Machine-learning estimates, not calculations

rutile SnO2 [P42/mnm], Al on Sn's site next to P on O's site by ML-estimated HSE -> binding energy (positive if they attract) (Al_Sn(-1) + P_O(+3) → Al_Sn–P_O(+2)) 2.48 eV
h-BN [P63/mmc, No. 194], O_N-Zr_B associate by ML-HSE -> binding energy (positive if they attract) (O_N(+1) + Zr_B(0) → O_N–Zr_B(+1)) 1.64 eV